A machine-learned model estimated all of the following values to approximate the stated functional; they are not calculations or measurements. Some random noise has been added.

The ML-r2SCAN data give the dopant segregation energy (positive if the dopant prefers the semiconductor interior to every interface site) for substitutional As at the plane of contact between ZrGe and Si(001) (remark: an idealized interface) as about -1.5 eV.
If you need the segregation energy for Zr at an interstitial site at the buried interface of Yb-covered Ge(111) (remark: an idealized interface), ML-r2SCAN gives -1.7 eV.
In the case of P on a host lattice site at the interface that Si(001) forms with amorphous HfSiO4 (remark: an idealized interface; a learned potential made the glass), the segregation energy (final minus initial energy as the dopant leaves the semiconductor interior for the best interface site) from ML-r2SCAN is -0.85 eV.
Note on an extra Ag atom between lattice sites at the buried interface of ZrGe (FeB type)-covered SiGe(001) (remark: an idealized interface): minimum segregation energy (interface minus semiconductor interior, at the most favourable site) with ML-r2SCAN is about -2.18 eV.
We report the ML-r2SCAN best-site segregation energy for Sn on the Si sublattice at the interface that SiGe(110) forms with TiAl (remark: an idealized interface) as -0.1 eV.
The table lists the ML-r2SCAN segregation energy per atom (most stable interface position minus a position inside the semiconductor) for the N_i defect in the interfacial region of PtGa2/Ge(111) (remark: an idealized interface) as about -0.59 eV.
The value we adopt for the ML-r2SCAN interface segregation energy (referenced to the dopant inside the semiconductor, negative if the best interface site attracts it) of As on a host lattice site at the CuAl/Si(001) interface (remark: an idealized interface) is -0.45 eV.
This section concerns an extra H atom between lattice sites at an interface site in the CoSi2/Ge(110) stack (remark: an idealized interface), whose energy of segregation (dopant at the optimal interface site minus dopant in the semiconductor) in ML-r2SCAN is about -1.46 eV.
